Estimated by a model fitted to DFT

baddeleyite-type HfO2, nearest-neighbour pair of one Li atom in an interstitial position and Y substituting for Hf by ML-predicted HSE06 -> complex binding energy, Y_Hf(-1) + Li_i(+1) → Y_Hf–Li_i(0) 0.32 eV
α-quartz SiO2 [P3221], C on Si's site next to Cd on Si's site by estimated HSE06 -> pair binding energy (C_Si(0) + Cd_Si(-1) → C_Si–Cd_Si(-1)) 1.24 eV
zinc-blende GaSb [F-43m], Al substituting for Ga and the Zn_Ga substitutional defect side by side by ML-HSE06 -> charge-conserving binding energy for Al_Ga(0) + Zn_Ga(-1) → Al_Ga–Zn_Ga(-1) -0.02 eV
α-quartz GeO2 [P3121], Ta on Ge's site next to Ti on Ge's site by ML-estimated HSE06 -> complex binding energy, Ta_Ge(0) + Ti_Ge(0) → Ta_Ge–Ti_Ge(0) 0.23 eV